{"compound": "orthorhombic Sr2GeSe4 (100) covered by orthorhombic GdAlO3 (100)", "method": "ML-r2SCAN+rVV10 with HSE06 band edges", "remark": "4f levels left out", "valence band lineup (film measured from the substrate) [eV]": -1.80}
{"compound": "hexagonal MoSe2 (0001) covered by tetragonal ZnP2 (001)", "method": "ML-r2SCAN+rVV10 with HSE06 band edges", "valence band lineup (film measured from the substrate) [eV]": 0.13}
{"compound": "cubic Ho2O3 (110) covered by trigonal PtS2 (0001)", "method": "ML-r2SCAN+rVV10 with HSE06 band edges", "remark": "4f levels left out", "valence band lineup (film measured from the substrate) [eV]": 0.53}
{"compound": "orthorhombic MgSiN2 (010) covered by orthorhombic Bi2SiO5 (100)", "method": "ML-r2SCAN+rVV10 with HSE06 band edges", "valence band lineup (film measured from the substrate) [eV]": -0.53}
{"compound": "monoclinic Zn3Mo2O9 (001) covered by cubic Mg2Si (111)", "method": "ML-r2SCAN+rVV10 with HSE06 band edges", "valence band lineup (film measured from the substrate) [eV]": 3.48}
{"compound": "rhombohedral Ba3As2O8 (0001) covered by cubic LiF (100)", "method": "ML-r2SCAN+rVV10 with HSE06 band edges", "valence band lineup (film measured from the substrate) [eV]": -2.77}
{"compound": "tetragonal NdSF (001) covered by rhombohedral YOF (0001)", "method": "ML-r2SCAN+rVV10 with HSE06 band edges", "remark": "4f levels left out", "valence band lineup (film measured from the substrate) [eV]": -1.42}
{"compound": "cubic Lu2O3 (110) covered by tetragonal SnF4 (001)", "method": "ML-r2SCAN+rVV10 with HSE06 band edges", "valence band lineup (film measured from the substrate) [eV]": -4.39}
{"compound": "cubic Rb2Se (111) covered by tetragonal SrWO4 (001)", "method": "ML-r2SCAN+rVV10 with HSE06 band edges", "valence band lineup (film measured from the substrate) [eV]": -3.76}
{"compound": "I4/mmm XeF2(110) on P4/nmm ThOSe(001)", "method": "ML-r2SCAN+rVV10 with HSE06 band edges", "valence band lineup (film measured from the substrate) [eV]": -2.23}
{"compound": "cubic CaTe (100) covered by tetragonal Ba4As2O (001)", "method": "ML-r2SCAN+rVV10 with HSE06 band edges", "valence band lineup (film measured from the substrate) [eV]": 0.39}
{"compound": "HfO2 (210) [Pca2_1] covered by orthorhombic Sr2Ge (001)", "method": "ML-r2SCAN+rVV10 with HSE06 band edges", "valence band lineup (film measured from the substrate) [eV]": 4.50}
{"compound": "monoclinic Gd3BiO3 (20-1) covered by cubic MgSe2 (100), coincidence cell 2", "method": "ML-r2SCAN+rVV10 with HSE06 band edges", "remark": "4f levels left out", "valence band lineup (film measured from the substrate) [eV]": -1.93}
{"compound": "Pm-3m KTaO3(110) on Fd-3m Ge(110), fit 2", "method": "ML-r2SCAN+rVV10 with HSE06 band edges", "valence band lineup (film measured from the substrate) [eV]": -3.91}
{"compound": "tetragonal InGaSb2 (100) [zincblende (110)] covered by tetragonal Th2N2Te (101)", "method": "ML-r2SCAN+rVV10 with HSE06 band edges", "valence band lineup (film measured from the substrate) [eV]": -0.46}
{"compound": "cubic Xe (100) covered by rhombohedral RbTbS2 (10-14)", "method": "ML-r2SCAN+rVV10 with HSE06 band edges", "remark": "4f levels left out", "valence band lineup (film measured from the substrate) [eV]": 3.11}
{"compound": "P63/mmc BN(0001) on Fm-3m CsF(100)", "method": "ML-r2SCAN+rVV10 with HSE06 band edges", "valence band lineup (film measured from the substrate) [eV]": 0.31}
{"compound": "rhombohedral LiNbO3 (11-20) covered by cubic HfPdSn (110)", "method": "ML-r2SCAN+rVV10 with HSE06 band edges", "valence band lineup (film measured from the substrate) [eV]": 4.12}
{"compound": "R-3c LaAlO3(01-12) on Pmn21 Cu2HgSiS4(110)", "method": "ML-r2SCAN+rVV10 with HSE06 band edges", "valence band lineup (film measured from the substrate) [eV]": -1.41}
{"compound": "monoclinic LuNbO4 (010) covered by cubic CdS (110)", "method": "ML-r2SCAN+rVV10 with HSE06 band edges", "valence band lineup (film measured from the substrate) [eV]": 2.08}
{"compound": "cubic Cu2O (110) covered by orthorhombic Nd2S3 (101)", "method": "ML-r2SCAN+rVV10 with HSE06 band edges", "remark": "4f levels left out", "valence band lineup (film measured from the substrate) [eV]": -0.36}
{"compound": "rhombohedral LaAlO3 (10-14) covered by orthorhombic Rb2S3 (010)", "method": "ML-r2SCAN+rVV10 with HSE06 band edges", "valence band lineup (film measured from the substrate) [eV]": 1.84}
{"compound": "monoclinic In2Si2O7 (110) covered by hexagonal MoS2 (0001)", "method": "ML-r2SCAN+rVV10 with HSE06 band edges", "valence band lineup (film measured from the substrate) [eV]": 2.73}
{"compound": "cubic RuSe2 (100) covered by trigonal BaMg2P2 (0001)", "method": "ML-r2SCAN+rVV10 with HSE06 band edges", "valence band lineup (film measured from the substrate) [eV]": 0.46}
{"compound": "tetragonal SrAu2O4 (112) covered by rhombohedral NdAlO3 (11-20)", "method": "ML-r2SCAN+rVV10 with HSE06 band edges", "remark": "4f levels left out", "valence band lineup (film measured from the substrate) [eV]": -0.57}
{"compound": "cubic Cu3NbS4 (110) covered by orthorhombic DyCl3 (010)", "method": "ML-r2SCAN+rVV10 with HSE06 band edges", "remark": "4f levels left out", "valence band lineup (film measured from the substrate) [eV]": -3.20}
{"compound": "orthorhombic MgB4 (100) covered by cubic Mg2GeO4 (111)", "method": "ML-r2SCAN+rVV10 with HSE06 band edges", "valence band lineup (film measured from the substrate) [eV]": -4.75}
{"compound": "cubic SrO (100) covered by monoclinic MgGeO3 (110)", "method": "ML-r2SCAN+rVV10 with HSE06 band edges", "valence band lineup (film measured from the substrate) [eV]": -1.78}
{"compound": "tetragonal SrMoO4 (001) covered by orthorhombic MoO3 (100)", "method": "ML-r2SCAN+rVV10 with HSE06 band edges", "valence band lineup (film measured from the substrate) [eV]": -1.43}
{"compound": "F-43m InP(110) on Fm-3m Mg2Sn(110)", "method": "ML-r2SCAN+rVV10 with HSE06 band edges", "valence band lineup (film measured from the substrate) [eV]": -1.26}
{"compound": "cubic ZnS (110) covered by tetragonal Cu2ZnGeSe4 (001)", "method": "ML-r2SCAN+rVV10 with HSE06 band edges", "valence band lineup (film measured from the substrate) [eV]": 1.89}
{"compound": "C2221 Y3TaO7(110) on Fm-3m SrO(100)", "method": "ML-r2SCAN+rVV10 with HSE06 band edges", "valence band lineup (film measured from the substrate) [eV]": -0.39}